P-3m1 MgCl2(0001) on P63/mmc Ti2InN(0001) / ML-r2SCAN+rVV10 (remark: this method failed a lab check) / work of separation 0.35 J/m²
Fm-3m CeO2(110) on Pnma CaSnO3(100) / ML-r2SCAN+rVV10 (remark: this method failed a lab check) / work of separation 1.35 J/m²